Machine-learning estimates, not calculations

formula	functional	ideal work of separation (W$_{sep}$) [J m⁻²]
Pd$_{3}$B(001)/Ti$_{2}$O$_{3}$(01$\bar{1}$2) interface	ML-estimated r²SCAN+rVV10	1.93